Surrogate-model predictions

* MoN (10-10) on top of CaAg (001): ML-r²SCAN+rVV10 W_sep 2.28 J/m²